ML-DFT (r2SCAN) gives the gallium–a-HfO2 interface, with 7 O/nm² at the interface (remark: a learned potential made the glass; this method failed a lab check) an effective gate work function φm,eff of 4.36 eV.